Surrogate-model predictions

Q: What does estimated HSE06 give for the (Kᵢ–Sn_Hf) defect complex in hafnium oxide [Pca2₁, orthorhombic] (remark: shallow levels aren't counted)?
A: The charge-state transition level (-/+) referenced to the VBM is 4.41 eV.

Task: estimate the surrogate HSE06 result for the (Crᵢ–Ca_Al) defect complex in corundum (alumina) (remark: shallow levels aren't counted).
Answer: charge-state transition level (2+/3+) referenced to the VBM 0.2 eV

Q: What does ML-estimated HSE06 give for interstitial Na next to interstitial Ni in wurtzite AlN [P63mc] (remark: shallow levels aren't counted)?
A: The charge-state transition level (2+/3+) referenced to the VBM is 0.61 eV.

Q: What does ML-HSE06 give for the (Sn_Mg–C_Mg) defect complex in magnesium oxide [Fm3̄m, cubic] (remark: shallow levels aren't counted)?
A: The charge-state transition level (2+/4+) referenced to the VBM is 3.14 eV.

Q: What does surrogate HSE06 give for the (Feᵢ–Ge_Si) defect complex in low quartz (silica) (remark: shallow levels aren't counted)?
A: The charge-state transition level (-/0) referenced to the VBM is 7.01 eV.

Task: estimate the ML-estimated HSE06 result for the (Va_Sc–Ca_Sc) defect complex in cubic scandium oxide [Ia3̄, cubic] (remark: shallow levels aren't counted).
Answer: charge-state transition level (4-/2-) referenced to the VBM 2.15 eV

Task: estimate the surrogate HSE06 result for the (Va_Ga–S_N) defect complex in hexagonal gallium nitride (remark: shallow levels aren't counted).
Answer: charge-state transition level (0/+) referenced to the VBM 1.01 eV

Task: estimate the surrogate HSE06 result for the (F_N–Br_N) defect complex in boron nitride [F4̄3m, cubic] (remark: shallow levels aren't counted).
Answer: charge-state transition level (0/2+) referenced to the VBM 4.08 eV

Task: estimate the ML-HSE06 result for F on C's site next to interstitial Cl in 4H-SiC [P63mc] (remark: shallow levels aren't counted).
Answer: charge-state transition level (+/2+) referenced to the VBM 1.89 eV

Q: What does ML-estimated HSE06 give for O on C's site next to interstitial N in C [Fd-3m] (remark: shallow levels aren't counted)?
A: The charge-state transition level (-/0) referenced to the VBM is 3.89 eV.

Task: estimate the surrogate HSE06 result for Ti on Zr's site next to Zn on Zr's site in monoclinic ZrO2 [P21/c] (remark: shallow levels aren't counted).
Answer: charge-state transition level (2-/0) referenced to the VBM 1.23 eV